The numbers that follow are not calculations or measurements: all are machine-learned estimates of what the specified method would give. Some random noise has been added.

The ML-predicted HSE06 data give the complex binding energy (sum of the two neutral formation energies minus that of the neutral pair) for the nearest-neighbour configuration of Bi occupying one O site and a single Ag interstitial in monoclinic ZrO2 as about 3.0 eV.
With exchange and correlation described by ML-predicted HSE06, the binding energy (separated minus paired, all defects neutral) for a single P atom replacing O and the N_O substitutional defect side by side in ZnO is 0.52 eV.
Property: association energy (energy released on pairing, with all species neutral); system: MgO (Fm-3m) containing Cr at a site normally held by Mg and a vacancy left by a missing O atom as nearest neighbours; ML-predicted HSE06 value: 1.59 eV.
ML-predicted HSE06 | the Na_Sn substitutional defect immediately neighbouring the Au interstitial in litharge-type SnO | pair binding energy (energy of the isolated neutral defects minus that of the neutral pair) | 0.33 eV
Within the ML-predicted HSE06 approximation, the neutral binding energy (referenced to the two isolated neutral defects, positive if pairing is favoured) for InGaAs2 with Ru on the In sublattice sitting right next to the Ni-on-In substitution takes the value -0.1 eV.
In the case of the Al interstitial adjacent to a single Au atom replacing La in LaAlO3 (R-3c), the pair binding energy (energy of the isolated neutral defects minus that of the neutral pair) from ML-predicted HSE06 is 7.8 eV.
Within ML-predicted HSE06, the defect binding energy (pair and separate parts all uncharged, positive means bound) for the nearest-neighbour configuration of an interstitial Ta atom and Ca substituting for B in bulk hexagonal BN comes to 5.77 eV.
The binding energy (neutral pair relative to its separate neutral parts, positive if bound) for a complex of an interstitial Ru atom and H occupying one O site at nearest-neighbour separation in SnO2 (P42/mnm), according to ML-predicted HSE06, is 2.43 eV.
For the nearest-neighbour configuration of Ca at a site normally held by Te and an extra Mo atom on the monolayer in monolayer MoTe2, the defect-pair binding energy (all species neutral, positive for attraction) at the ML-predicted HSE06 level of theory is 0.8 eV.
